ML-HSE06 hybrid DFT predicts that Pb2ZrO4 in P42/mbc, tetragonal has a predicted band gap E_g of 3.32 eV.
ML-HSE06 hybrid DFT gives TlAgZn2Bi2S6 in I-42m, tetragonal a predicted band gap E_g of 1.60 eV.
ML-HSE06+D3 gives PdO2 in R-3m a predicted band gap E_g of 2.75 eV.
ML-HSE06 hybrid DFT predicts that C12H16Cl4N2Ir in C2/m, monoclinic has a predicted band gap E_g of 2.32 eV.
ML-HSE06 hybrid DFT predicts that Na2LiSb in P63/mmc has a predicted band gap E_g of 1.26 eV.
an ML model of an optimally tuned hybrid with spin-orbit coupling gives CuZrNS in R-3m a predicted band gap E_g of 1.55 eV.
ML-HSE06 hybrid DFT predicts that Rb4Li4Nb2TlCl19 in P-1, triclinic has a predicted band gap E_g of 2.91 eV.
ML-HSE06 hybrid DFT predicts that ZrSc4SiF22 in Ibam, orthorhombic has a predicted band gap E_g of 5.58 eV.